Output of a DFT surrogate for real and hypothetical materials (not first-principles results):

hexagonal Ta2Cr3Si (10-10) (P6_3/mmc) by ML-BEEF-vdW, on RPBE's structures → adsorption energy ΔE_ads of OH calculated with the BEEF-vdW functional -1.97 eV
orthorhombic ScCaCu10 (Pmmm) by ML-r2SCAN → heat of formation -0.11 eV atom⁻¹